Machine-learning estimates, not calculations

crystal; theory; work of separation [J m-2]
Pm-3m TmAu(110) on Pm-3m Ti3AlN(110); surrogate r²SCAN+rVV10; 3.11